Estimated by a model fitted to DFT

formula	symmetry	case	theory	remark	result
HfO<sub>2</sub>	Pca2<sub>1</sub>	diffusion of the S<sub>O</sub>-V<sub>O</sub> complex, polar orthorhombic, q=-2	ML-predicted DFT (r2SCAN)	-	migration barrier 3.22 eV
3C-SiC	F-43m	defect pair of a Mn-for-Si substitution and a C monovacancy	ML-predicted hybrid DFT (HSE06)	shallow levels aren't counted	(0/-) charge transition level below the CBM 0.35 eV
SiO2	P3221	B migration by the interstitial mechanism, α-quartz, charge +1	ML-DFT (r2SCAN)	-	migration barrier 1.38 eV
β-Ga2O3	C2/m	vacancy of Ga next to a vacancy of Ga	estimated hybrid DFT (HSE06)	-	binding energy of the complex (E<sub>F</sub> at midgap, positive = bound) 0.56 eV